Output of a DFT surrogate for possibly hypothetical materials (not calculations)

ML-r2SCAN+rVV10 gives Na2MgSnSe4 (space group P4/nbm) an effective hole mass of 1.11 mₑ.